Rough figures, taken from calculations and perturbed at random

alpha-quartz SiO2 (space group P3221), B on Si's site next to interstitial K | approximate HSE06 (remark: the host may rearrange around B_Si–K_i(-2); some electrons of B_Si–K_i(-2) may be the host's own; the host may rearrange around K_i(-1)) | association energy (n-type limit, E_F = E_c, positive if bound): -1.03 eV